All values below are estimates from a machine-learned model of what the named method would give, not calculations or measurements. Some random noise has been added.

The segregation energy (negative when the best interface site is more stable than a site inside the semiconductor) that surrogate r2SCAN assigns to one aluminum atom in an interstitial position at the interface that Si3Ge (001) forms with HfO2 (remark: an idealized interface; a learned potential made the glass) is -3.7 eV.
The surrogate r2SCAN prediction for the segregation energy (energy change on moving the dopant from inside the semiconductor to its most stable interface site) of an interstitial hydrogen atom located at the Si (111)/MoAl5 boundary (remark: an idealized interface) is -0.5 eV.
Entry for bismuth substituting for Si where Pt3Sn meets Si (100) (remark: an idealized interface): surrogate r2SCAN segregation energy = -1.7 eV.
The value we adopt for the surrogate r2SCAN bulk-to-interface segregation energy of the Na_i defect at the interface of Si (111) with an overlayer of Yb (remark: an idealized interface) is about -1.88 eV.
Surrogate r2SCAN segregation energy (energy change on moving the dopant from inside the semiconductor to its most stable interface site) for the gold interstitial located at the Si (110)/NiSi2 boundary (remark: an idealized interface): -1.6 eV.
The interface segregation energy (referenced to the dopant inside the semiconductor, negative if the best interface site attracts it) for titanium at an interstitial site located at the Ge (111)/Pd2Ge boundary (remark: an idealized interface), according to surrogate r2SCAN, is -3.09 eV.
Estimated interface segregation energy (referenced to the dopant inside the semiconductor, negative if the best interface site attracts it) for a single hydrogen interstitial sitting between the Sb film and the Si (111) surface (remark: an idealized interface) (surrogate r2SCAN): -0.8 eV.
The entry for ZrSi on Ge (111) with an interstitial hydrogen atom at the interface (remark: an idealized interface) records the surrogate r2SCAN dopant segregation energy (best interface site relative to the semiconductor interior, negative if the interface is preferred) as -0.5 eV.
For an interstitial tungsten atom at an interface site in the Cr/Ge (100) stack (remark: an idealized interface), we find the surrogate r2SCAN segregation energy (minimum dopant energy over interface sites minus its energy within the semiconductor) to be -4.1 eV.
For HfO2 on Si3Ge (001) with a substitutional carbon atom at the interface (remark: an idealized interface; a learned potential made the glass), surrogate r2SCAN gives the energy of segregation (dopant at the optimal interface site minus dopant in the semiconductor) as -1.8 eV.
For reference, the surrogate r2SCAN solute segregation energy (energy with the dopant at its preferred interface site less that with it in the semiconductor) for the V3Ge/Ge (110) heterointerface hosting one selenium atom in place of a host Ge atom (remark: an idealized interface) is -2.3 eV.
